Estimated by a model fitted to DFT

* I4/mmm In(101) on Fd-3m Si(100): estimated r²SCAN+rVV10 (remark: this method failed a lab check: work of separation) work of separation 1.45 J m-2
* cubic YZn(110) on an orthorhombic Ti9Se2(100) substrate: estimated r²SCAN+rVV10 work of separation 2.81 J m-2
* hexagonal Ti(0001) on a β-Mo2N(101) substrate: estimated r²SCAN+rVV10 work of separation 5.04 J m-2
* tetragonal AgInSe2(110) on a tetragonal CdSnAs2(110) substrate: estimated r²SCAN+rVV10 work of separation 1.07 J m-2
* orthorhombic Mo2C(111) on a tetragonal K2PdCl4(001) substrate: estimated r²SCAN+rVV10 (remark: this method failed a lab check: work of separation) work of separation 1.84 J m-2
* cubic V3Si(110) on a tetragonal InGaSb2(001) [zincblende (100)] substrate: estimated r²SCAN+rVV10 (remark: this method failed a lab check: work of separation) work of separation 2.95 J m-2
* Y(0001) deposited on α-cristobalite-type SiO2(101): estimated r²SCAN+rVV10 (remark: this method failed a lab check: a work of adhesion's change between two substrates) work of separation 0.92 J m-2
* tetragonal Ti2N(210) on a cubic Ir(111) substrate: estimated r²SCAN+rVV10 work of separation 5.24 J m-2
* C15 HfMo2(100) on a CdSb-type ZnAs(100) substrate: estimated r²SCAN+rVV10 (remark: this method failed a lab check: work of separation) work of separation 3.54 J m-2
* cubic LaS(100) on a β-Mn-type Mo3Al2C(100) substrate: estimated r²SCAN+rVV10 work of separation 2.11 J m-2
* α-V2C(111) on a cubic GaSb(110) substrate: estimated r²SCAN+rVV10 (remark: this method failed a lab check: work of separation) work of separation 2.42 J m-2
* Ga(010) on Nb2C(01−11) (anti-CdI2 structure): estimated r²SCAN+rVV10 (remark: this method has passed no lab check, and failed one on pairs that react) work of separation 2.77 J m-2